In place of calculations or measurements, all entries below give a machine-learned model's estimate of what the named method would yield. Some random noise has been added.

What does ML-predicted r2SCAN meta-GGA give for the segregation energy (negative when the best interface site is more stable than a site inside the semiconductor) of an interface between a-Ta0.6Si0.4O2.3 and Si(001) containing interstitial nickel (remark: an idealized interface; a learned potential made the glass)? about -0.11 eV.
The ML-predicted r2SCAN meta-GGA prediction for the segregation energy (best interface site versus semiconductor bulk, negative values favour pile-up) of a single selenium atom replacing Ge at the V3Ge (relaxed from COD 1538974)/Ge(110) interface (remark: an idealized interface) is about -2.35 eV.
What does ML-predicted r2SCAN meta-GGA give for the solute segregation energy (energy with the dopant at its preferred interface site less that with it in the semiconductor) of an interstitial boron atom placed at the Cr3Si (A15)-on-Si(001) interface (remark: an idealized interface)? about -1.6 eV.
What does ML-predicted r2SCAN meta-GGA give for the energy of segregation (dopant at the optimal interface site minus dopant in the semiconductor) of an interstitial cobalt atom at the junction of W and Ge(001) (remark: an idealized interface)? about -2.7 eV.
The value we adopt for the ML-predicted r2SCAN meta-GGA bulk-to-interface transfer energy (dopant energy at the best interface site minus that in the semiconductor) of one zirconium atom in an interstitial position sitting between the Y5Si3 (Mn5Si3 type) film and the Ge(001) surface (remark: an idealized interface) is -3.25 eV.
The interface segregation energy (referenced to the dopant inside the semiconductor, negative if the best interface site attracts it) obtained with ML-predicted r2SCAN meta-GGA for magnesium substituting for Si at the VPd3/SiGe(001) interface (remark: an idealized interface) is -2.2 eV.
The ML-predicted r2SCAN meta-GGA result for the best-site segregation energy (interface minus semiconductor interior) of the tellurium-on-Si substitution at an interface site in the TiSe (relaxed from COD 1538229)/Si(001) stack (remark: an idealized interface) is -2.97 eV.
The table lists the ML-predicted r2SCAN meta-GGA interface segregation energy for the YSi/Ge(001) heterointerface hosting substitutional zinc on the Ge site (remark: an idealized interface) as -1.3 eV.
For the NiSb (NiAs type)/Si(001) heterointerface hosting an extra ruthenium atom between lattice sites (remark: an idealized interface), the ML-predicted r2SCAN meta-GGA segregation energy is -2.6 eV.
When the EuSi2/Si(110) interface with substitutional tin on the Si site (remark: an idealized interface) is treated with ML-predicted r2SCAN meta-GGA, the interfacial segregation energy is -0.6 eV.
Note on antimony on a host lattice site at the junction of PtGe2 and Ge(001) (remark: an idealized interface): segregation energy with ML-predicted r2SCAN meta-GGA is about -1.7 eV.
In the ML-predicted r2SCAN meta-GGA description of arsenic on a host lattice site sitting between the Nb3Ge (A15) film and the SiGe(110) surface (remark: an idealized interface), the segregation energy (negative when the best interface site is more stable than a site inside the semiconductor) is -1.2 eV.
What does ML-predicted r2SCAN meta-GGA give for the segregation energy of substitutional phosphorus at the junction of Hf5Ga3 (relaxed from COD 1523286) and SiGe(110) (remark: an idealized interface)? -0.99 eV.
ML-predicted r2SCAN meta-GGA puts the bulk-to-interface transfer energy (dopant energy at the best interface site minus that in the semiconductor) for one iron atom in an interstitial position at the interface of BaSi (relaxed from COD 2311051) on Si(001) (remark: an idealized interface) at -1.7 eV.
When the SrSi/Si(110) interface with the Bi_Si substitutional defect (remark: an idealized interface) is treated with ML-predicted r2SCAN meta-GGA, the bulk-to-interface transfer energy (dopant energy at the best interface site minus that in the semiconductor) is -1.39 eV.
